Surrogate-model predictions

At the estimated r2SCAN+rVV10 level, a ZrGe2(021)/PdTe(10-10) stack shows a work of separation W_sep of 1.3 J/m^2.

At the estimated r2SCAN+rVV10 level, a Lu(0001)/Ni3C(01-12) stack shows a work of separation W_sep of 4.3 J/m^2.

At the estimated r2SCAN+rVV10 level, a Nb3B4(001)/ThTe(100) stack shows a work of separation W_sep of 3.7 J/m^2.

At the estimated r2SCAN+rVV10 level, a TiB2(10-12)/Cs(100) stack shows a work of separation W_sep of 1.2 J/m^2.

According to estimated r2SCAN+rVV10, a Tm(10-10)/MoSe2(0001) stack (remark: this method failed a lab check: work of separation) has a work of separation W_sep of 1.6 J/m^2.

At the estimated r2SCAN+rVV10 level, a MgO2H2(0001)/Y2Si2O7(010) stack shows a work of separation W_sep of 1.3 J/m^2.

According to estimated r2SCAN+rVV10, a PtTe(0001)/SrMg2Sb2(0001) stack (remark: this method failed a lab check: work of separation) has a work of separation W_sep of 0.6 J/m^2.

At the estimated r2SCAN+rVV10 level, P-3m1 TiSe2(0001) on I4/m Nb4N5(100) shows a work of separation W_sep of 1.1 J/m^2.

At the estimated r2SCAN+rVV10 level, a Ta(100)/BPO4(100) stack (remark: this method failed a lab check: work of separation) shows a work of separation W_sep of 0.9 J/m^2.

According to estimated r2SCAN+rVV10, a cubic TaN(100)/BaAg2(112) stack has a work of separation W_sep of 1.1 J/m^2.

At the estimated r2SCAN+rVV10 level, a CdTe(111)A/PbBr2(001) stack shows a work of separation W_sep of 0.3 J/m^2.

According to estimated r2SCAN+rVV10, an InGaO3(10-12)/YNiBi(100) stack has a work of separation W_sep of 2.2 J/m^2.

According to estimated r2SCAN+rVV10, a cubic La(100)/MgPd(111) stack has a work of separation W_sep of 3 J/m^2.

According to estimated r2SCAN+rVV10, a K3Sb(0001)/Ga4GeO8(20-1) stack has a work of separation W_sep of 0.8 J/m^2.

According to estimated r2SCAN+rVV10, Fm-3m HfN(100) on Immm LiC(101) (remark: this method failed a lab check: work of separation) has a work of separation W_sep of 1.4 J/m^2.

According to estimated r2SCAN+rVV10, Fm-3m Th(100) on Pm-3m LaMg(110) has a work of separation W_sep of 1.8 J/m^2.

At the estimated r2SCAN+rVV10 level, Pm-3m FeCo(110) on Cmcm FeAl6(001) shows a work of separation W_sep of 4.1 J/m^2.

According to estimated r2SCAN+rVV10, a Ta2B(101)/WS2(0001) stack (remark: this method failed a lab check: work of separation) has a work of separation W_sep of 1.5 J/m^2.

At the estimated r2SCAN+rVV10 level, a B13C2(0001)/NdCd(111) stack shows a work of separation W_sep of 4.1 J/m^2.

At the estimated r2SCAN+rVV10 level, R-3c LaCuO3(11-20) on Cmcm Pd3S(001) shows a work of separation W_sep of 1.8 J/m^2.

According to estimated r2SCAN+rVV10, a Cu(100)/ZnAl2O4(100) stack (remark: this method failed a lab check: work of separation) has a work of separation W_sep of 1.6 J/m^2.

According to estimated r2SCAN+rVV10, Cmcm ZrSi(001) on Fm-3m CeO2(111) (remark: this method failed a lab check: work of separation) has a work of separation W_sep of 2.1 J/m^2.

At the estimated r2SCAN+rVV10 level, a HoN(100)/Cs2S3(010) stack shows a work of separation W_sep of 0.4 J/m^2.

At the estimated r2SCAN+rVV10 level, a NiAs(10-10)/Mo3B2(201) stack shows a work of separation W_sep of 2.6 J/m^2.